Estimates for ideal, clean interfaces

Compound & Method & Remark & Work of separation [J/m²] \\
\hline
orthorhombic Fe$_3$C (010)/tetragonal SrMoO$_4$ (101) interface & estimated r2SCAN+rVV10 & this method failed a lab check: work of separation & 0.86 \\
4H SiC(10-10) on Pmn21 Cu2HgSiS4(110) & estimated r2SCAN+rVV10 & - & 1.81 \\
Rh(111) on TaSi2(11−21) (C40 structure) & estimated r2SCAN+rVV10 & this method has passed no lab check, and failed one on pairs that react & 5.28 \\
F-43m NiMnSb(111) on P-6m2 NbN(10-10) & estimated r2SCAN+rVV10 & - & 2.73 \\
Pm-3m CsCl(110) on I4/m Ba2CaWO6(110) & estimated r2SCAN+rVV10 & - & 0.54 \\
monoclinic MgGeO$_3$ (11$\bar{1}$)/tetragonal Cs$_2$HgO$_2$ (101) interface & estimated r2SCAN+rVV10 & - & 1.13 \\
orthorhombic PtSi (011)/tetragonal InGaP$_2$ (100) [zincblende (110)] interface & estimated r2SCAN+rVV10 & this method failed a lab check: work of separation & 1.72 \\
C (001) (diamond type)–Ta (110) interface & estimated r2SCAN+rVV10 & this method failed its lab check & 4.45 \\
H-phase Ti$_2$AlN (0001)/trigonal GeO$_2$ (01$\bar{1}$1) interface & estimated r2SCAN+rVV10 & this method failed a lab check: work of separation & 4.9 \\
Fd-3m YRh2(111) on I4/mmm TiGa3(001) & estimated r2SCAN+rVV10 & - & 3.12 \\
rhombohedral LiPb (11$\bar{2}$0)/orthorhombic LaYO$_3$ (100) interface & estimated r2SCAN+rVV10 & this method failed a lab check: work of separation & 1.01 \\
tetragonal Ta$_2$Si (211)/tetragonal Hf$_3$Si$_2$ (100) interface & estimated r2SCAN+rVV10 & - & 3.81 \\
CrSi2-type TaGe$_2$ (0001)/D8m W$_5$Si$_3$ (110) interface & estimated r2SCAN+rVV10 & - & 3.91 \\
Pnnm PtGe2(010) on Fm-3m Cu(100) & estimated r2SCAN+rVV10 & - & 2.58 \\
hexagonal Sr (10$\bar{1}$1)/hexagonal Be (10$\bar{1}$1) interface & estimated r2SCAN+rVV10 & - & 1.8 \\
fluorite-structured CaF$_2$ (111)–Sr (111) interface & estimated r2SCAN+rVV10 & this method failed a lab check: a work of adhesion's change between two substrates & 0.34 \\
I4/mmm Ca4P2O(001) on F-43m InAs(100) & estimated r2SCAN+rVV10 & - & 0.94 \\
cubic ScAl$_3$ (110)/face-centered cubic Au (100) interface & estimated r2SCAN+rVV10 & - & 3.32 \\
AlB2-type ThNi$_2$ (0001)/α-Co$_2$Si (100) interface & estimated r2SCAN+rVV10 & - & 4.64 \\
zabuyelite-structured Li$_2$CO$_3$ (001)–Be (0001) interface & estimated r2SCAN+rVV10 & this method failed a lab check: a work of adhesion's change between two substrates & 0.29 \\
P63/mmc Tm(0001) on Fm-3m Tl2PtCl6(111) & estimated r2SCAN+rVV10 & this method failed a lab check: work of separation & 2.76 \\
face-centered cubic Au (111)/orthorhombic Ca$_2$SiO$_4$ (010) interface & estimated r2SCAN+rVV10 & this method failed a lab check: work of separation & 0.7 \\
rutile-structured OsO$_2$ (110)–Ca (001) interface & estimated r2SCAN+rVV10 & this method has passed no lab check, and failed one on pairs that react & 3.31 \\
trigonal ZrS$_2$ (0001)/monoclinic Nb$_2$O$_5$ (001) interface & estimated r2SCAN+rVV10 & - & 0.24 \\
cubic YB$_6$ (110)/cubic spinel ZnAl$_2$S$_4$ (110) interface & estimated r2SCAN+rVV10 & this method failed a lab check: work of separation & 1.19 \\
tetragonal SrGa$_4$ (112)/cubic KCl (110) interface & estimated r2SCAN+rVV10 & this method failed a lab check: work of separation & 0.5 \\
Fm-3m Ir(100) on I-42d AgAlSe2(110) & estimated r2SCAN+rVV10 & this method failed a lab check: work of separation & 2.73 \\
orthorhombic Cu$_3$Sn (021)/rutile-type RuO$_2$ (101) interface & estimated r2SCAN+rVV10 & - & 1.45 \\
scheelite-structured SrMoO$_4$ (112)–CoAl (110) interface & estimated r2SCAN+rVV10 & this method failed a lab check: a work of adhesion's change between two substrates & 0.87 \\
antifluorite-structured Na$_2$O (111)–Pt$_3$Sn (111) interface & estimated r2SCAN+rVV10 & this method failed a lab check: a work of adhesion's change between two substrates & 0.79 \\
cubic ZrN (100)/cubic C (100) interface & estimated r2SCAN+rVV10 & this method failed a lab check: work of separation & 3.07 \\
cubic Nb$_3$Sn (100)/hexagonal Ti (10$\bar{1}$1) interface & estimated r2SCAN+rVV10 & - & 4.07 \\